| Crystal | Functional | Shortest interfacial contact distance [Å] |
|---|---|---|
| Pd(111) deposited on As2Se3(010), lattice match 2 | ML-r2SCAN+rVV10 | 2.35 |
| ZnO(10-10) deposited on Ru7B3(0001) | ML-r2SCAN+rVV10 | 1.96 |
| SrCaSi(001) deposited on AlP(110) | ML-r2SCAN+rVV10 | 2.40 |
| ZnAs(010) deposited on RbLaO2(0001), lattice match 2 | ML-r2SCAN+rVV10 | 3.57 |
| Ti5Si4(001) deposited on AcCl3(11-20), lattice match 2 | ML-r2SCAN+rVV10 | 2.38 |
| Fm-3m Co(100) on Fm-3m NdSe(100) | ML-r2SCAN+rVV10 | 2.59 |
| P-31c Ti6O(0001) on Fm-3m Rb2Se(111) | ML-r2SCAN+rVV10 | 2.62 |
| P-3m1 ZrSe2(0001) on P4mm BaTiO3(110) | ML-r2SCAN+rVV10 | 2.92 |
| PtS2(0001) deposited on Ba4As2O(001) | ML-r2SCAN+rVV10 | 3.13 |
| BaHfN2(001) deposited on La2Hf2O7(110) | ML-r2SCAN+rVV10 | 2.22 |
| Cu2ZnSiTe4(001) deposited on Li2Te(111) | ML-r2SCAN+rVV10 | 2.54 |
| P4/mmm K2PdCl4(001) on P63/mmc V2AlC(0001) | ML-r2SCAN+rVV10 | 2.99 |
| RbSmS2(0001) deposited on PdS(001) | ML-r2SCAN+rVV10 | 3.04 |
| P4/nmm LaOBr(001) on P21/c ZnAs2(100) | ML-r2SCAN+rVV10 | 3.13 |
| Cmcm BaPdS2(010) on Pm-3m Rb3AuO(110) | ML-r2SCAN+rVV10 | 2.66 |
| TiSe2(0001) deposited on PdGa(111) | ML-r2SCAN+rVV10 | 2.44 |
| NaBr(110) deposited on Ni3Sn4(100) | ML-r2SCAN+rVV10 | 2.50 |
| YSb(100) deposited on YNbO4(010) | ML-r2SCAN+rVV10 | 2.29 |
| BaBr2(100) deposited on NaBr(100) | ML-r2SCAN+rVV10 | 2.92 |
| Co2FeAl(110) deposited on Sb2TeSe2(0001) | ML-r2SCAN+rVV10 | 2.50 |
| YMg(110) deposited on trigonal La2O3(0001) | ML-r2SCAN+rVV10 | 2.12 |
| F-43m GaSb(111)A on P63/mmc MoTe2(0001) | ML-r2SCAN+rVV10 | 3.38 |
| MoSi2(001) deposited on tetragonal NaInSe2(101) | ML-r2SCAN+rVV10 | 2.37 |
| GeSb2Te4(0001) deposited on Co2MnSn(100), lattice match 2 | ML-r2SCAN+rVV10 | 2.49 |
| Fm-3m BaF2(111) on P63/mmc NbTe2(0001) | ML-r2SCAN+rVV10 | 3.33 |
| LiC(011) deposited on CsAu(110) | ML-r2SCAN+rVV10 | 2.71 |
| P-3m1 Ba5Ta4O15(0001) on P21/m HfS3(001) | ML-r2SCAN+rVV10 | 3.37 |
| AuSn(10-10) deposited on Hf5Ge3(10-10) | ML-r2SCAN+rVV10 | 2.71 |
| PdGe(011) deposited on Fe3C(010) | ML-r2SCAN+rVV10 | 2.25 |
| LiF(100) deposited on MgAs4(100) | ML-r2SCAN+rVV10 | 2.12 |
| Pm-3m LaB6(111) on Fd-3m LiGa(111) | ML-r2SCAN+rVV10 | 2.14 |
| NdCd(100) deposited on Nb5N6(10-10) | ML-r2SCAN+rVV10 | 2.41 |